Surrogate-model predictions for materials that may not exist.

compound; symmetry; theory; remark; highest zone-center phonon [cm⁻¹]
Bi2GaSr3KSb3P; No. 1; ML-r²SCAN+rVV10; without LO-TO splitting; 313
Cu4GaVSeS5; No. 17; ML-r²SCAN+rVV10; without LO-TO splitting; 439
MgCrP2O7; C2; ML-r2SCAN meta-GGA; without LO-TO splitting; 1154
MgScLa2O; No. 123; ML-r2SCAN meta-GGA; without LO-TO splitting; 354
RhAgZn6S5O11; No. 1; ML-r2SCAN meta-GGA; without LO-TO splitting; 908
ReK3O5; No. 152; ML-r2SCAN meta-GGA; without LO-TO splitting; 893
V3HfNiNa3O12; No. 206; ML-r2SCAN meta-GGA; without LO-TO splitting; 961
Ba16O15Se; No. 191; ML-r2SCAN meta-GGA; without LO-TO splitting; 453
Ca3CdO4; R-3m; ML-r2SCAN meta-GGA; without LO-TO splitting; 516
Pt2MgAgO6; No. 65; ML-r²SCANh; without LO-TO splitting; 731
Co2ZnMnNa2O8; No. 10; ML-r²SCAN+U; without LO-TO splitting; 680
YAcCs2Si2S8; No. 137; ML-r²SCAN+rVV10; without LO-TO splitting; 584
La4Mg3PdO8F4; Pm; ML-r²SCAN+rVV10; without LO-TO splitting; 652
In3Ti12Ge; No. 47; ML-r2SCAN meta-GGA; without LO-TO splitting; 287
YNaF4; No. 88; ML-r²SCAN0; without LO-TO splitting; 463
ZnLa2H4; No. 62; ML-r2SCAN meta-GGA; without LO-TO splitting; 1171
C34H30N4O12; No. 2; ML-r²SCAN+U; without LO-TO splitting; 3325
VLa3O7; No. 173; ML-r2SCAN meta-GGA; without LO-TO splitting; 855
CdZn2LuKSe5; No. 2; ML-r²SCANh; without LO-TO splitting; 244
BeHgS2; No. 8; ML-r2SCAN meta-GGA; without LO-TO splitting; 537
NiTiF6; R-3; ML-r2SCAN meta-GGA; without LO-TO splitting; 648
BiSc42Ca10N; No. 70; ML-r²SCANh; without LO-TO splitting; 300
AgInCr4S8; F-43m; ML-r²SCAN+rVV10; without LO-TO splitting; 390
K2MnCl6; Cmm2; ML-r²SCAN+U+rVV10; without LO-TO splitting; 362
CdZnSi2As4; I-4; ML-r2SCAN meta-GGA; without LO-TO splitting; 393
ZnBeS2; I-42d; ML-HSEsol; without LO-TO splitting; 578
Mo5CaO8; No. 14; ML-r2SCAN meta-GGA; without LO-TO splitting; 689
AlScTm3AsS7; No. 2; ML-r2SCAN meta-GGA; without LO-TO splitting; 434
Ag2Pd3O; No. 213; ML-r2SCAN meta-GGA; without LO-TO splitting; 444
Ga2Te3; No. 44; ML-r²SCAN+rVV10; without LO-TO splitting; 237
CdZnSi2P2N2; No. 14; ML-r²SCAN+rVV10; without LO-TO splitting; 836
ZrSrO4; No. 5; ML-r2SCAN meta-GGA; without LO-TO splitting; 920